ML-HSE06+SOC predicts that In0.25Ga0.75As0.4375P0.5625/Al0.125Ga0.875As0.75P0.25 on GaAs(110) has a predicted band gap E_g of In0.25Ga0.75As0.4375P0.5625 of 1.6 eV. ML-HSE06+SOC gives the AlxGa1−xAs (x = 0.4375)/InP heterojunction grown on In0.475Al0.525As(001) a predicted band gap E_g of Al0.4375Ga0.5625As of 1.4 eV. ML-HSE06+SOC predicts that the AlAs/GaAs1−xPx (x = 0.875) heterojunction grown on In0.6875Ga0.3125P(001) has a predicted band gap E_g of AlAs of 1.9 eV. ML-HSE06+SOC gives In0.0625Al0.875Ga0.0625N/In0.1875Ga0.8125N on In0.0625Al0.9375N(0001) a predicted band gap E_g of In0.0625Al0.875Ga0.0625N of 4.8 eV. ML-HSE06+SOC gives the In0.6875Ga0.3125As0.75P0.25/Al0.625Ga0.375As0.5625P0.4375 heterojunction grown on InP(001) a predicted band gap E_g of In0.6875Ga0.3125As0.75P0.25 of 0.7 eV. ML-HSE06+SOC gives the In0.1875Al0.0625Ga0.75N/MgxZn1−xO (x = 0.0625) heterojunction grown on GaN(0001) a predicted band gap E_g of In0.1875Al0.0625Ga0.75N of 2.5 eV. ML-HSE06+SOC gives the Si0.625Ge0.34375Sn0.03125/Si1−xGex (x = 0.15625) heterojunction grown on Ge(001) a predicted band gap E_g of Si0.625Ge0.34375Sn0.03125 of 0.6 eV. ML-HSE06+SOC predicts that the Si1−xGex (x = 0.9375)/Si1−xGex (x = 0.28125) heterojunction grown on Si0.25Ge0.75(001) has a predicted band gap E_g of Si0.0625Ge0.9375 of 0.8 eV. ML-HSE06+SOC predicts that the Si1−xGex (x = 0.75)/Ge1−xSnx (x = 0.09375) heterojunction grown on AlAs0.3125P0.6875(001) has a predicted band gap E_g of Si0.25Ge0.75 of 0.9 eV. ML-HSE06+SOC gives the In0.0625Al0.4375Ga0.5N/ZnO heterojunction grown on Cd0.1875Zn0.8125O(0001) a predicted band gap E_g of In0.0625Al0.4375Ga0.5N of 3.2 eV. ML-HSE06+SOC predicts that In0.75Al0.25As/In0.4375Al0.4375Ga0.125As0.3125P0.6875 on InP(001) has a predicted band gap E_g of In0.75Al0.25As of 0.9 eV. ML-HSE06+SOC predicts that the GaAs1−xPx (x = 0.1875)/Hg0.6875Mg0.3125S0.25Se0.75 heterojunction grown on InP(001) has a predicted band gap E_g of GaAs0.8125P0.1875 of 0.7 eV. ML-HSE06+SOC gives the InAs/AlAs1−xPx (x = 0.3125) heterojunction grown on In0.25Al0.75As(001) a predicted band gap E_g of InAs of 0.34 eV. ML-HSE06+SOC predicts that the AlxGa1−xN (x = 0.5)/InxAl1−xN (x = 0.25) heterojunction grown on Al0.4375Ga0.5625N(10−10) has a predicted band gap E_g of Al0.5Ga0.5N of 4.3 eV. ML-HSE06+SOC gives the AlAs1−xPx (x = 0.4375)/AlAs1−xSbx (x = 0.375) heterojunction grown on GaAs(001) a predicted band gap E_g of AlAs0.5625P0.4375 of 1.9 eV. ML-HSE06+SOC gives the AlxGa1−xSb (x = 0.4375)/Al0.5Ga0.5As0.375Sb0.625 heterojunction grown on Al0.0625Ga0.9375Sb(001) a predicted band gap E_g of Al0.4375Ga0.5625Sb of 1.1 eV. ML-HSE06+SOC gives the InAs/In0.375Al0.125Ga0.5As heterojunction grown on InP(001) a predicted band gap E_g of InAs of 0.32 eV. ML-HSE06+SOC gives the In0.4375Al0.3125Ga0.25As/In0.4375Al0.125Ga0.4375As0.5P0.5 heterojunction grown on GaAs(001) a predicted band gap E_g of In0.4375Al0.3125Ga0.25As of 1.2 eV. ML-HSE06+SOC predicts that Ge0.90625Sn0.09375/Si0.65625Ge0.34375 on Ge(001) has a predicted band gap E_g of Ge0.90625Sn0.09375 of 0.44 eV. ML-HSE06+SOC predicts that Zn0.1875Cd0.8125Te/MgS0.25Se0.75 on ZnTe(001) has a predicted band gap E_g of Zn0.1875Cd0.8125Te of 1.3 eV. ML-HSE06+SOC gives the InAs1−xPx (x = 0.875)/In0.5Al0.5As0.375P0.625 heterojunction grown on InP(001) a predicted band gap E_g of InAs0.125P0.875 of 1.2 eV. ML-HSE06+SOC gives the AlAs1−xSbx (x = 0.4375)/CdxMg1−xS (x = 0.5) heterojunction grown on InP(001) a predicted band gap E_g of AlAs0.5625Sb0.4375 of 1.6 eV. ML-HSE06+SOC predicts that the AlSb/In0.0625Al0.9375P0.125Sb0.875 heterojunction grown on AlAs0.0625Sb0.9375(110) has a predicted band gap E_g of AlSb of 1.5 eV. ML-HSE06+SOC predicts that the GaAs1−xSbx (x = 0.125)/In0.125Al0.6875Ga0.1875As0.875P0.125 heterojunction grown on InP(001) has a predicted band gap E_g of GaAs0.875Sb0.125 of 0.6 eV.